These calculated values have been blurred a little, so none is exact

α-quartz germanium dioxide, (F_O–Si_Ge) defect complex by approximate HSE (remark: F_O–Si_Ge(-1) has rearranged away from the named sites) => charge-state transition level (−1/+1) referenced to the VBM 4.67 eV
monoclinic hafnium oxide, (Mg_Hf–Zr_Hf) defect complex by approximate HSE => charge-state transition level (−2/0) referenced to the VBM 1.22 eV
cubic indium oxide, (Al_In–Mg_In) defect complex by approximate HSE (remark: the host may rearrange around Al_In–Mg_In(+1); the host may rearrange around Al_In–Mg_In(+2)) => charge-state transition level (+1/+2) referenced to the VBM 0.44 eV
calcium fluoride (CaF₂) (space group Fm-3m), (La_Ca–Y_Ca) defect complex by approximate HSE (remark: the host may rearrange around La_Ca–Y_Ca(0); the host may rearrange around La_Ca–Y_Ca(-1)) => charge-state transition level (−1/0) referenced to the VBM 8.43 eV
alpha-alumina, (Si_Al–Si_Al) defect complex by approximate HSE => charge-state transition level (−2/+2) referenced to the VBM 6.61 eV
α-quartz silica, (Ga_Si–S_O) defect complex by approximate HSE => charge-state transition level (+1/+2) referenced to the VBM 1.4 eV
4H-silicon carbide (space group P6₃mc), (Al_Si–Fᵢ) defect complex by approximate HSE => charge-state transition level (−2/0) referenced to the VBM 1.84 eV
wurtzite GaN (space group P63mc), As on N's site next to Cd on Ga's site by approximate HSE (remark: As_N–Cd_Ga can rearrange into a lower defect) => charge-state transition level (−1/0) referenced to the VBM 2.07 eV
diamond-cubic germanium, (B_Ge–Vac_Ge) defect complex by approximate HSE => charge-state transition level (−3/−2) referenced to the VBM 0.45 eV
β-gallium oxide (space group C2/m), (Be_Ga–Mg_Ga) defect complex by approximate HSE (remark: the host may rearrange around Be_Ga–Mg_Ga(+1)) => charge-state transition level (0/+1) referenced to the VBM 0.71 eV
rutile tin dioxide, (Sb_Sn–Vac_Sn) defect complex by approximate HSE (remark: Sb_Sn–v_Sn can rearrange into a lower defect) => charge-state transition level (−3/−2) referenced to the VBM 2.03 eV
h-boron nitride, (N_B–Vac_B) defect complex by approximate HSE => charge-state transition level (−1/0) referenced to the VBM 3.5 eV
2H-tungsten diselenide (space group P6₃/mmc), (Re_W–Vac_W) defect complex by approximate HSE => charge-state transition level (−1/0) referenced to the VBM 0.5 eV
HZO (HfZrO₄) (space group Pc), (La_Zr–W_Hf) defect complex, an ordered alloy by approximate HSE (remark: some electrons of La_Zr–W_Hf(-4) may be the host's own; some electrons of La_Zr–W_Hf(-5) may be the host's own; La_Zr–W_Hf(-5) may not be converged) => charge-state transition level (−5/−4) referenced to the VBM 5.47 eV
cubic yttrium oxide (space group Ia-3), (Ca_Y–Ge_Y) defect complex by approximate HSE (remark: some electrons of Ca_Y–Ge_Y(-3) may be the host's own) => charge-state transition level (−3/−2) referenced to the VBM 5.77 eV
monoclinic zirconia, (Si_Zr–Vac_O) defect complex by approximate HSE => charge-state transition level (−1/0) referenced to the VBM 4.44 eV
hafnon (hafnium silicate), (La_Hf–La_Hf) defect complex by approximate HSE => charge-state transition level (−2/−1) referenced to the VBM 0.93 eV
cubic scandium oxide, (Mg_Sc–Vac_O) defect complex by approximate HSE => charge-state transition level (0/+1) referenced to the VBM 4.4 eV
anatase TiO2 (space group I41/amd), Mg on Ti's site next to interstitial H by approximate HSE (remark: the host may rearrange around Mg_Ti–H_i(+2); the host may rearrange around Mg_Ti–H_i(+1)) => charge-state transition level (+1/+2) referenced to the VBM 1.01 eV
wurtzite aluminum nitride (space group P6₃mc), (Be_Al–Zr_Al) defect complex by approximate HSE (remark: at or just beyond a band edge in HSE06) => charge-state transition level (−2/−1) referenced to the VBM 5.31 eV
beta-silicon nitride, (Al_Si–Vac_N) defect complex by approximate HSE => charge-state transition level (−1/0) referenced to the VBM 3.81 eV
rhombohedral LaAlO3 (space group R-3c), Si on Al's site next to a vacancy of O by approximate HSE => charge-state transition level (+2/+3) referenced to the VBM 2.95 eV
zinc-blende ZnSe (space group F-43m), Al on Zn's site next to Cl on Se's site by approximate HSE (remark: the host may rearrange around Al_Zn–Cl_Se(0)) => charge-state transition level (0/+2) referenced to the VBM 1.78 eV
2H-molybdenum disulfide (space group P6₃/mmc), (Nb_Mo–Vac_Mo) defect complex by approximate HSE (remark: Nb_Mo–v_Mo(-3) may not be converged) => charge-state transition level (−3/−2) referenced to the VBM 1.21 eV